BiO6SbSc (P-31c, no. 163) / ML-r²SCAN / real permittivity ε′ at 633 nm 5
Nb3V2Ge2B3 (I-42d) / ML-r²SCAN / real permittivity ε′ at 633 nm 5
CuY6Zn5 (Cmmm, no. 65) / ML-r²SCAN / real permittivity ε′ at 633 nm 1
CuSnY (P63mc, no. 186) / ML-r²SCAN / real permittivity ε′ at 633 nm 8
B2CPt2Sc (I4/mmm, no. 139) / ML-r²SCAN / real permittivity ε′ at 633 nm 5
BaGe4La3Rh4Sr3Y (P3m1, no. 156) / ML-r²SCAN / real permittivity ε′ at 633 nm 2
SrNi2Zn3 (P6/mmm) / ML-r²SCAN / real permittivity ε′ at 633 nm -3
CeIrMgMoPt6 (P2/m, no. 10) / ML-r²SCAN / real permittivity ε′ at 633 nm -3
Ba2SiAg7 (P-4m2) / ML-r²SCAN / real permittivity ε′ at 633 nm -9
P3Si3Sr8Yb2 (I4/mcm, no. 140) / ML-r²SCAN / real permittivity ε′ at 633 nm 10
MoNb2Ti3 (P4/mmm, no. 123) / ML-r²SCAN / real permittivity ε′ at 633 nm -5
B4Ru5Y2 (Fmmm, no. 69) / ML-r²SCAN / real permittivity ε′ at 633 nm 1
Ga4La2NiY3 (P-4m2, no. 115) / ML-r²SCAN / real permittivity ε′ at 633 nm -2
Ba2Ni3Sn5 (Ibam, no. 72) / ML-r²SCAN / real permittivity ε′ at 633 nm 0
Pd3In8Ga (Pm-3m) / ML-r²SCAN / real permittivity ε′ at 633 nm -15
Sr3N2 (P-3m1) / ML-r²SCAN / real permittivity ε′ at 633 nm 6
Sc3Ni3Si (C2/m) / ML-r²SCAN / real permittivity ε′ at 633 nm -3
OSe2YZr (P4/mmm, no. 123) / ML-r2SCAN+rVV10 / real permittivity ε′ at 633 nm 3
CuMg (P-6m2, no. 187) / ML-r²SCAN / real permittivity ε′ at 633 nm -18
ZrTa9Ga4Sn (P-1) / ML-r²SCAN / real permittivity ε′ at 633 nm 3
PtRh2Ti (Amm2, no. 38) / ML-r²SCAN / real permittivity ε′ at 633 nm 15
Mn2NZn (Cmcm, no. 63) / ML-r²SCAN / real permittivity ε′ at 633 nm 2
CuGa3Ge2Sr3 (P-62m, no. 189) / ML-r²SCAN / real permittivity ε′ at 633 nm -5
Al4La2SnZn3 (P-4m2, no. 115) / ML-r²SCAN / real permittivity ε′ at 633 nm -2